## RbKAl2Ge2 (rubidium potassium aluminum germanide) [No. 99]
ML-HSE06 results
predicted band gap: 0.0 eV

## LaO8P2Rb3 [No. 5]
ML-r2SCAN results
electronic permittivity by r2SCAN: 2.7

## Ag2CdI4 [Imm2]
ML-r2SCAN and r2SCAN+rVV10 results
electronic permittivity: 4.5

## melt-quenched amorphous Si–As–S (9 at.% Si, 10 at.% As and 81 at.% S)
ML-HSE06 results
remark: a learned potential made the glass
predicted gap without tail states: 3.2 eV